Learned estimates of DFT results for real and hypothetical materials:

We ran ML-r²SCAN on Lu3Ta on Al2O3 (remark: a learned potential made the glass; this method failed a lab check) and found that its effective work function is 3.4 eV.
We ran ML-r²SCAN on crystalline Ni3Ti on HfO2, with 7 O/nm² at the interface (remark: a learned potential made the glass; this method failed a lab check) and found that its effective work function is 4.5 eV.
When crystalline V3CoN4 on amorphous Al2O3 is calculated with ML-r²SCAN (remark: a learned potential made the glass; this method failed a lab check), the effective work function is 4.0 eV.
When crystalline W3TiN4 on HfO2, with 2 O/nm² at the interface is calculated with ML-r²SCAN (remark: a learned potential made the glass; this method failed a lab check), the effective work function is 4.2 eV.
When crystalline Ti3MoC4 on HfSiO4 is calculated with ML-r²SCAN (remark: a learned potential made the glass; this method failed a lab check), the effective work function is 4.5 eV.
When crystalline NiMo on amorphous ZrO2 with 2 O/nm² between them is calculated with ML-r²SCAN (remark: a learned potential made the glass; this method failed a lab check), the effective work function is 4.2 eV.
When crystalline ZrNi on HfO2 is calculated with ML-r²SCAN (remark: a learned potential made the glass; this method failed a lab check), the effective work function is 3.6 eV.
We ran ML-r²SCAN on crystalline Hf3Zr on amorphous ZrO2 (remark: a learned potential made the glass; this method failed a lab check) and found that its effective work function is 3.6 eV.
When Nb3Al on HfSiO4, with 2 O/nm² at the interface is calculated with ML-r²SCAN (remark: a learned potential made the glass; this method failed a lab check), the effective work function is 4.2 eV.
When Re3Mn on Al2O3, with 4.5 O/nm² at the interface is calculated with ML-r²SCAN (remark: a learned potential made the glass; this method failed a lab check), the effective work function is 4.7 eV.
We ran ML-r²SCAN on Nb3Pd on ZrO2, with 7 O/nm² at the interface (remark: a learned potential made the glass; this method failed a lab check) and found that its effective work function is 4.1 eV.
When IrZr on HfSiO4, with 2 O/nm² at the interface is calculated with ML-r²SCAN (remark: a learned potential made the glass; this method failed a lab check), the effective work function is 4.1 eV.
When crystalline PdRu on HfO2 is calculated with ML-r²SCAN (remark: a learned potential made the glass; this method failed a lab check), the effective work function is 4.8 eV.
We ran ML-r²SCAN on crystalline HfTiC2 on amorphous HfSiO4 (remark: a learned potential made the glass; this method failed a lab check) and found that its effective work function is 4.9 eV.
When Ru3Fe on HfO2 is calculated with ML-r²SCAN (remark: a learned potential made the glass; this method failed a lab check), the effective work function is 4.4 eV.
We ran ML-r²SCAN on largely disordered BaW on HfO2, with 2 O/nm² at the interface (remark: a learned potential made the glass; this method failed a lab check) and found that its effective work function is 3.2 eV.
When Pd3Ni on ZrO2, with 7 O/nm² at the interface is calculated with ML-r²SCAN (remark: a learned potential made the glass; this method failed a lab check), the effective work function is 5.9 eV.
When BaNb on ZrO2 is calculated with ML-r²SCAN (remark: a learned potential made the glass; this method failed a lab check), the effective work function is 3.5 eV.
We ran ML-r²SCAN on CdTi on ZrO2, with 7 O/nm² at the interface (remark: a learned potential made the glass; this method failed a lab check) and found that its effective work function is 3.8 eV.
When crystalline Ti3WN4 on Al2O3, with 7 O/nm² at the interface is calculated with ML-r²SCAN (remark: a learned potential made the glass; this method failed a lab check), the effective work function is 5.9 eV.
We ran ML-r²SCAN on largely disordered Zr3Ni on amorphous Al2O3 (remark: a learned potential made the glass; this method failed a lab check) and found that its effective work function is 3.6 eV.
We ran ML-r²SCAN on Ca3Pd on amorphous Al2O3 (remark: a learned potential made the glass; this method failed a lab check) and found that its effective work function is 3.3 eV.
When ZrPt on HfSiO4 is calculated with ML-r²SCAN (remark: a learned potential made the glass; this method failed a lab check), the effective work function is 4.0 eV.
We ran ML-r²SCAN on Ba3Ta on ZrO2 (remark: a learned potential made the glass; this method failed a lab check) and found that its effective work function is 3.5 eV.
When crystalline Hf3YC4 on HfO2, with 7 O/nm² at the interface is calculated with ML-r²SCAN (remark: a learned potential made the glass; this method failed a lab check), the effective work function is 3.8 eV.
We ran ML-r²SCAN on largely disordered Zr3Rh on Al2O3 (remark: a learned potential made the glass; this method failed a lab check) and found that its effective work function is 3.6 eV.
We ran ML-r²SCAN on crystalline Zr3Hf on Al2O3, with 4.5 O/nm² at the interface (remark: a learned potential made the glass; this method failed a lab check) and found that its effective work function is 3.6 eV.
When BaTa on amorphous HfO2 is calculated with ML-r²SCAN (remark: a learned potential made the glass; this method failed a lab check), the effective work function is 3.3 eV.
When crystalline Re on amorphous HfO2 with 7 O/nm² between them is calculated with ML-r²SCAN (remark: a learned potential made the glass; this method failed a lab check), the effective work function is 4.9 eV.
When Y3Bi on HfO2 is calculated with ML-r²SCAN (remark: a learned potential made the glass; this method failed a lab check), the effective work function is 3.2 eV.
We ran ML-r²SCAN on crystalline Bi3MoC4 on Al2O3, with 4.5 O/nm² at the interface (remark: a learned potential made the glass; this method failed a lab check) and found that its effective work function is 4.3 eV.
We ran ML-r²SCAN on crystalline Zr3NbN4 on amorphous SiO2 (remark: a learned potential made the glass; this method failed a lab check) and found that its effective work function is 3.2 eV.